Rough figures, taken from calculations and perturbed at random

1. yttrium aluminium garnet (Y3Al5O12) (space group No. 230), Ag_i diffusion, garnet, q=+1: approximate DFT (r2SCAN) ΔEm for 3D migration 0.3 eV